Calculated results with some random noise added

β-Ga2O3, pair made of Li at the Ga position and interstitial Li / approximate HSE06 hybrid DFT / binding energy (Li_Ga⁰ + Li_i⁺ → (Li_Ga-Li_i)⁺, energy released on pairing): 0.58 eV
3C-SiC (No. 216), Ge_i migration, q = 0 / approximate HSE06 hybrid DFT / migration barrier in all three dimensions: 1.84 eV
baddeleyite-type HfO2, hafnium–oxygen divacancy / approximate HSE06 hybrid DFT (remark: v_Hf–v_O(-4) may not be converged; v_Hf–v_O(-5) may not be converged; at or just beyond a band edge in HSE06) / trap level E_t − E_v (5−/4−): 6.04 eV
zinc blende BAs (No. 216), diffusion of the Ga_B-V_B complex, q = -3 / approximate r2SCAN meta-GGA (remark: The r2SCAN search in 216 sites also met a path whose top is at only about 3.4 eV) / migration barrier in all three dimensions: 3.41 eV
tetragonal SnO (No. 129), K_i migration, q = +1 / approximate HSE06 hybrid DFT / migration energy for two-dimensional diffusion in the (0 0 1) plane: 0.19 eV
α-Al2O3 (R-3c), F on O's site next to Mg on Al's site / approximate HSE06 hybrid DFT / binding energy (F_O⁻ + Mg_Al⁻ → (F_O-Mg_Al)²⁻, energy released on pairing): -0.01 eV
diamond cubic Si (No. 227), pair made of a substitutional N atom and a substitutional Se atom / approximate HSE06 hybrid DFT / binding energy (N_Si⁰ + Se_Si⁰ → (N_Si-Se_Si)⁰, energy released on pairing): 2.36 eV
rutile GeO2 (No. 136), K_i migration, q = +1 / approximate r2SCAN meta-GGA / migration barrier E_m in the [0 0 1] direction: 0.24 eV
zinc blende ZnTe (No. 216), C_i migration, q = -2 / approximate r2SCAN meta-GGA / migration barrier in all three dimensions: 0.98 eV
zinc blende Si0.5Ge0.5, pair made of As at the Si position and a Si vacancy, an ordered alloy / approximate HSE06 hybrid DFT (remark: As_Si–v_Si(+1) can rearrange into a lower defect) / binding energy (As_Si⁺ + V_Si⁰ → (As_Si-V_Si)⁺, energy released on pairing): 0.16 eV
wurtzite AlN, pair made of Zn at the Al position and a N vacancy / approximate HSE06 hybrid DFT / binding energy (Zn_Al⁰ + V_N²⁺ → (Zn_Al-V_N)²⁺, energy released on pairing): 2.24 eV
ZB GaAs, pair made of a Ga-on-As antisite defect and interstitial H / approximate HSE06 hybrid DFT / binding energy (neutral pair from neutral constituents, energy released on pairing): 2.61 eV